Approximate values: calculated results with some random noise added.

Applied to Cr migration by the vacancy mechanism in Pt (Fm-3m, fcc, on Pt's site, paired with a vacancy of Pt) (remark: In r2SCAN the guest polarises the host, so that the supercell has 14 Bohr magnetons at the lowest form, and 8 at the saddle), approximate r2SCAN gives the activation energy of diffusion as about 1.79 eV.
Note on Ga migration by the vacancy mechanism in Au (Fm-3m, fcc, on Au's site, paired with a vacancy of Au): activation energy of diffusion with approximate r2SCAN is 0.9 eV.
For Vac(Ag)-mediated Ti(Ag) diffusion in Ag, approximate r2SCAN gives the activation energy of diffusion as about 1.02 eV.
Applied to Zr migration by the vacancy mechanism in Ru (P63/mmc, hcp, on Ru's site, paired with a vacancy of Ru), approximate r2SCAN gives the activation energy of diffusion as about 5.00 eV.
